Surrogate-model predictions

orthorhombic CaAg(001)/monoclinic AlNbO4(001) junction
functional: ML-estimated r2SCAN+rVV10
remark: this method failed a lab check: work of separation
separation work: 0.75 J/m^2

R-3m Ti5Al2C3(0001) on P6/mmm TaB2(10-11)
functional: ML-estimated r2SCAN+rVV10
separation work: 4.53 J/m^2

cubic Co2MnSi(111)/TiSi2(010) [Cmcm] junction
functional: ML-estimated r2SCAN+rVV10
separation work: 4.47 J/m^2

cubic PtSn2(110)/tetragonal CuAu(001) junction
functional: ML-estimated r2SCAN+rVV10
separation work: 2.31 J/m^2

orthorhombic Y3Ge4(001)/hexagonal GaN(11-20) junction
functional: ML-estimated r2SCAN+rVV10
remark: this method failed a lab check: work of separation
separation work: 1.82 J/m^2

film of Al(111) on Si3N4(10−10) (α-silicon nitride structure)
functional: ML-estimated r2SCAN+rVV10
remark: this method failed its lab check
ideal work of separation (W_sep): 2.56 J/m^2

tetragonal Mo2B(001)/hexagonal Zr(0001) junction
functional: ML-estimated r2SCAN+rVV10
separation work: 4.7 J/m^2

R-3c LaAlO3(10-14) on Fm-3m HoN(100)
functional: ML-estimated r2SCAN+rVV10
separation work: 1.11 J/m^2

cubic CsAu(110)/tetragonal Pr2O2Te(103) junction
functional: ML-estimated r2SCAN+rVV10
separation work: 0.53 J/m^2

trigonal Ta2C(10-10)/trigonal Sc2C(0001) junction
functional: ML-estimated r2SCAN+rVV10
separation work: 4.38 J/m^2

P-62m Pd2Si(10-10) on Pm-3m Ni3Si(110)
functional: ML-estimated r2SCAN+rVV10
separation work: 4.15 J/m^2

cubic V(100)/tetragonal Hf2Si(211) junction
functional: ML-estimated r2SCAN+rVV10
separation work: 4.01 J/m^2

hexagonal Ta2AlC(0001)/cubic InSb(110) junction
functional: ML-estimated r2SCAN+rVV10
remark: this method failed a lab check: work of separation
separation work: 2.45 J/m^2

cubic Pt(111)/cubic CdSe(110) junction
functional: ML-estimated r2SCAN+rVV10
remark: this method failed a lab check: work of separation
separation work: 1.73 J/m^2

P63/mmc Ru2B3(10-11) on Fm-3m TbTe(100)
functional: ML-estimated r2SCAN+rVV10
separation work: 2.25 J/m^2

cubic MgPd(100)/cubic AlAs(110) junction
functional: ML-estimated r2SCAN+rVV10
remark: this method failed a lab check: work of separation
separation work: 1.99 J/m^2

P6/mmm SrPd5(11-21) on Pnma YAlO3(110)
functional: ML-estimated r2SCAN+rVV10
remark: this method failed a lab check: work of separation
separation work: 1.32 J/m^2

hexagonal Cd(0001)/orthorhombic Rb2Se3(010) junction
functional: ML-estimated r2SCAN+rVV10
remark: this method failed a lab check: work of separation
separation work: 0.39 J/m^2

hexagonal TiSe(10-10)/trigonal Sm2O2Se(01-11) junction
functional: ML-estimated r2SCAN+rVV10
remark: this method failed a lab check: work of separation
separation work: 0.74 J/m^2

monoclinic Ir4Si5(001)/orthorhombic Ca2GeO4(101) junction
functional: ML-estimated r2SCAN+rVV10
remark: this method failed a lab check: work of separation
separation work: 1.5 J/m^2

cubic Pb(100)/cubic Cu15Si4(100) junction
functional: ML-estimated r2SCAN+rVV10
separation work: 1.7 J/m^2

cubic Ge(111)/trigonal SnSe2(0001) junction
functional: ML-estimated r2SCAN+rVV10
separation work: 0.87 J/m^2

orthorhombic FeAl6(111)/tetragonal Hf3Ge2(110) junction
functional: ML-estimated r2SCAN+rVV10
separation work: 3.1 J/m^2

tetragonal TiAlN2(110) [rock salt (100)]/cubic LiTl(110) junction
functional: ML-estimated r2SCAN+rVV10
separation work: 0.88 J/m^2